Surrogate-model predictions

{"formula": "Im-3m Cs(110) on R-3m KSmS2(10-14)", "xc": "surrogate r2SCAN+rVV10", "remark": "this method failed a lab check: work of separation", "work of separation [J/m²]": 0.4}
{"formula": "P63/mmc Ti(10-10) on P4/mmm CoPt(100)", "xc": "surrogate r2SCAN+rVV10", "work of separation [J/m²]": 5.7}
{"formula": "F-43m AlP(110) with a Fd-3m LaRu2(111) overlayer", "xc": "surrogate r2SCAN+rVV10", "remark": "this method failed a lab check: work of separation", "work of separation [J/m²]": 1.8}
{"formula": "R-3m KYS2(10-14) with a Fm-3m Ir(111) overlayer", "xc": "surrogate r2SCAN+rVV10", "remark": "this method failed a lab check: work of separation", "work of separation [J/m²]": 1.4}
{"formula": "Cmcm Gd3NbO7(010) with an I41/amd TiO2(112) overlayer", "xc": "surrogate r2SCAN+rVV10", "work of separation [J/m²]": 1.7}
{"formula": "Pm-3m ScAl3(110) with a Cmcm CaAg(111) overlayer", "xc": "surrogate r2SCAN+rVV10", "work of separation [J/m²]": 1.7}
{"formula": "P63/mmc PtSn(10-10) on Cmcm LaRh(010)", "xc": "surrogate r2SCAN+rVV10", "work of separation [J/m²]": 2.2}
{"formula": "P-3m1 Ba5Ta4O15(0001) with an I41/amd YPO4(110) overlayer", "xc": "surrogate r2SCAN+rVV10", "work of separation [J/m²]": 0.8}
{"formula": "Hf(0001) on V2O5(001) (shcherbinaite structure)", "xc": "surrogate r2SCAN+rVV10", "remark": "this method failed a lab check: a work of adhesion's change between two substrates", "work of separation [J/m²]": 4.6}
{"formula": "P-1 Mg2V2O7(001) with a Cmcm CaTi2O4(001) overlayer", "xc": "surrogate r2SCAN+rVV10", "remark": "this method failed a lab check: work of separation", "work of separation [J/m²]": 2}
{"formula": "C2/m Nb6C5(021) with a P63/mmc Zr(0001) overlayer", "xc": "surrogate r2SCAN+rVV10", "work of separation [J/m²]": 4.7}
{"formula": "I4mm BaSrTi2O6(110) [perovskite (100)] with a P4/nmm Ba2OTe(001) overlayer", "xc": "surrogate r2SCAN+rVV10", "work of separation [J/m²]": 0.6}
{"formula": "Pm-3m ScAl3(100) on Pm-3m PrCd(100)", "xc": "surrogate r2SCAN+rVV10", "work of separation [J/m²]": 2.1}
{"formula": "La(111) on top of HfSi(111)", "xc": "surrogate r2SCAN+rVV10", "remark": "this method has passed no lab check, and failed one on pairs that react", "work of separation [J/m²]": 2.5}
{"formula": "Pm-3n Nb3Au(110) on P-4m2 AlInAs2(100) [zincblende (110)]", "xc": "surrogate r2SCAN+rVV10", "remark": "this method failed a lab check: work of separation", "work of separation [J/m²]": 2.8}
{"formula": "R-3c NdAlO3(11-20) on Ia-3 Lu2O3(110)", "xc": "surrogate r2SCAN+rVV10", "work of separation [J/m²]": 1.7}